Output of a DFT surrogate for real and hypothetical materials

We ran ML-DFT-r2SCAN on rhombohedral Ba4 O6 Zr1 in R-3c, No. 167 and found that its mean lattice thermal conductivity with one isotope of each element at 300 K by the Boltzmann equation in r2SCAN is 2.08 W/(m K).
When triclinic B2 Fe1 Mn1 O5 in P-1, No. 2 (at 300 K) is calculated with ML-r2SCAN+U, the isotopically pure lattice thermal conductivity is 5.2 W/(m K).